ML estimates for known or invented materials (not calculations)

a-Sc₀.₈Y₀.₂O₁.₅/Si₃Ge by ML-r2SCAN with hybrid band edges (remark: a learned potential made the glass; this method failed a lab check) -> electron tunneling barrier 1.92 eV